At the ML-r2SCAN level, largely disordered BeW on an Al2O3 substrate, interfacial oxygen 4.5 nm⁻² (remark: a learned potential made the glass) shows a work of adhesion Wad for rigid separation of 2.14 J/m2.
According to ML-HSE06, Ba2SrSeO6 in Fm-3m has an optical dielectric constant of 3.62.
According to ML-r2SCAN, the (0 1 1) Ba2CsCuO4 surface in Cmcm has a specific surface energy of 0.46 J/m2.
According to ML-r2SCAN with HSE06 band edges, N on O's site in LiCl·H2O in Cmcm (remark: further charges may be stable) has an acceptor level (-1/0) above Ev of 3.30 eV.
According to an ML model of a dielectric-dependent hybrid+SOC, the La0.5Bi0.5GaO3/YLuO3 heterojunction grown on KNbO3(001) (remark: this method failed a lab check) has a ΔEc (YLuO3 relative to La0.5Bi0.5GaO3) of 2.13 eV.
According to ML-r2SCAN+rVV10 with HSE06 band edges, Fm-3m Pt(111) on I-42m Cu2CdSnTe4(101), fit 3 (remark: this method failed a lab check) has a Schottky barrier to the conduction band of 0.21 eV.
According to ML-r2SCAN+rVV10, BCuGe2P4 in I-4 (at 300 K) has an isotope-pure lattice thermal conductivity (LTC) of 45 W m⁻¹ K⁻¹.
According to ML-r2SCAN+rVV10 with HSE06 band edges, Fm-3m NaF(100) on I4mm Pb2ZrTiO6(110) [perovskite (100)] has a ΔEv (NaF relative to Pb2ZrTiO6) of -3.67 eV.
According to ML-r2SCAN with HSE06 band edges, a film of NiB on GaN(0001) (remark: this method failed a lab check) has a Schottky barrier to the conduction band of 1.40 eV.
According to ML-PBEsol, the (2 1 1) B12Hf surface in Fm-3m has a specific surface energy of 2.90 J/m2.
According to ML-r2SCAN, MgPtTiZn in I-4m2 has a predicted band gap Eg of 0.00 eV.
According to ML-r2SCAN+rVV10, ordered Hg0.5Zn0.5Te in Pna2_1 has a G of 18.0 GPa.
According to ML-r2SCAN, AlNbPt2 in P4/mmm has a G of 112 GPa.
At the ML-r2SCAN+rVV10 level, Cl8Hg3S2Tl2 in C2/m (at 300 K) shows an isotope-pure lattice thermal conductivity (LTC) of 0.45 W m⁻¹ K⁻¹.
According to ML-r2SCAN with HSE06 band edges, an yttrium atom occupying a gold lattice site in AuN2Sc in I-42d (remark: further charges may be stable) has a donor level (0/+1) above Ev of 1.03 eV.
According to ML-r2SCAN, TaV5Pt2 in P-6 has a ΔHf of -0.41 eV per atom.
At the ML-r2SCAN with HSE06 band edges level, a calcium interstitial in Ca3GeO in Pm-3m (in the growth that favours it most) (remark: further charges may be stable) shows a formation energy for EF in the middle of the band gap of 5.25 eV.
At the ML-r2SCAN level, silicon magnesium scandium oxynitride glass (Si0.6Mg0.23Sc0.17O1.184N0.334) (remark: a learned potential made the glass) shows a formation energy of -2.60 eV per atom.
According to ML-r2SCAN, Ti33Ge2Si13 in F222 has a plasma frequency of 1.88 eV.
At the ML-r2SCAN level, Zn6Ga10Pt in P63/mcm shows a predicted band gap Eg of 0.00 eV.
According to ML-r2SCAN+rVV10, Bi(0001)/InTaO4(110) (remark: this method failed a lab check) has an interfacial work of separation of 0.46 J/m2.
At the ML-r2SCAN, quasi-harmonic to first order level, CdGaInO4 in R3m shows a r²SCAN orientation-averaged coefficient of linear thermal expansion at 300 K of 5.2 ppm/K.
According to ML-HSE06+SOC, Zn0.75Mg0.25Se/GaAs0.875Sb0.125 on InP(001) (remark: this method failed a lab check) has a ΔEv (Zn0.75Mg0.25Se relative to GaAs0.875Sb0.125) of -1.27 eV.
At the ML-r2SCAN level, CaAg6In6 in Immm shows a predicted band gap Eg of 0.00 eV.
According to an ML model of a dielectric-dependent hybrid+SOC, the β-Al1.5In0.25Ga0.25O3/β-Al0.25In0.25Ga1.5O3 heterojunction grown on β-Ga2O3(010) (remark: this method failed a lab check) has a ΔEv (β-Al1.5In0.25Ga0.25O3 relative to β-Al0.25In0.25Ga1.5O3) of -0.20 eV.
According to ML-HSE06, the (010) surface of CsAuTeSe2 in C2/m (from the bulk band edges) has an E_vac − E_VBM of 4.62 eV.
At the ML-HSE06 level, a bromine atom occupying a selenium lattice site in ordered Sn0.75Ge0.25Se in Pm (remark: further charges may be stable) shows a donor level (0/+1) above Ev of 0.97 eV.
According to an ML model of a dielectric-dependent hybrid+SOC, Ba0.5Pb0.5ZrO3/Sr0.5Pb0.5HfO3 on CaTiO3(001) (remark: this method failed a lab check) has a ΔEv (Ba0.5Pb0.5ZrO3 relative to Sr0.5Pb0.5HfO3) of -0.08 eV.
At the ML-r2SCAN+rVV10 level, Au2BaCSSe3 in P1 (at 300 K) shows an isotope-pure lattice thermal conductivity (LTC) of 0.69 W m⁻¹ K⁻¹.
At the ML-r2SCAN level, MnN3Zr2 in P-3m1 shows a G of 114 GPa.
According to ML-r2SCAN with HSE06 band edges, Y2Au on Ga2AsSb(110) (remark: this method failed a lab check) has a Schottky barrier to the conduction band of 0.00 eV.
At the ML-r2SCAN+rVV10 level, tetragonal HfO2(100)/Hf5Te4(110), coincidence cell 2 (remark: this method failed a lab check) shows an interfacial work of separation of 1.42 J/m2.